# Values estimated by a neural network for known or invented materials

Formula	Symmetry	System	Theory	Remark	Result
CaGeO3	Pnma, No. 62	Fe_i defect	an ML model of the study of a defect (r2SCAN, against HSE06's band edges, with one trapped carrier's self-interaction removed)	further charges may be stable	defect's formation energy in mid-gap, under the growth that favours it 2.78 eV
MoRh3	P63/mmc, No. 194	-	ML-DFT (r2SCAN)	-	resistivity at 300 K 19.5 μΩ cm
ordered Hf0.75Ti0.25O2	I-42m, No. 121	-	ML-r2SCAN+rVV10	-	estimated band gap 4.00 eV
Ni3PRh4	R-3m, No. 166	-	ML-DFT (r2SCAN)	-	estimated band gap 0.00 eV
ScTa2AlB4	P63/mmc	(0001) surface	ML-DFT (r2SCAN)	-	adsorption energy of O by r2SCAN -3.03 eV
Fe3MnN4	P1, No. 1	-	ML-DFT-PBEsol	-	estimated band gap 0.00 eV
Sr0.5Ca0.5Hf0.75Sn0.25O3/PbHfO3 interface, strained to SrTiO3 (001)	-	-	an ML model of a dielectric-dependent hybrid + spin-orbit coupling	this method failed a lab check	hole barrier from the first layer into the second -1.33 eV
AgGaP2Se6	P-31c, No. 163	Al_Se defect, in the growth limit that most favours this defect	ML-r2SCAN+rVV10 with HSE06 band edges	further charges may be stable	formation energy with Fermi level in mid gap 2.67 eV
(101) Cs4Pb8Sn surface	I4mm, No. 107	-	ML-r2SCAN+rVV10	-	surface energy 0.25 J/m²
Cu(111) on an AlF3(01−12) substrate	-	-	ML-r2SCAN+rVV10	this method failed a lab check	work of separation 0.38 J/m²
In2PbS4	Pnma, No. 62	-	ML-r2SCAN+rVV10	-	shear modulus 29.5 GPa
a-Si–Te–S (42 at.% Si, 54 at.% Te and 4 at.% S)	-	-	ML-r2SCAN+D3	a learned potential made the glass	estimated gap without tail states 1.43 eV